Estimates for ideal, clean interfaces

{"formula": "Tl (0001) (P63/mmc) with a Ta (100) (Im-3m) overlayer", "xc": "ML-predicted r2SCAN+rVV10", "interface separation energy [J/m^2]": 2.2}
{"formula": "NaHoS2 (0001) (R-3m) with a Sc5Si3 (0001) (P63/mcm) overlayer", "xc": "ML-predicted r2SCAN+rVV10", "remark": "this method failed a lab check: work of separation", "interface separation energy [J/m^2]": 1.6}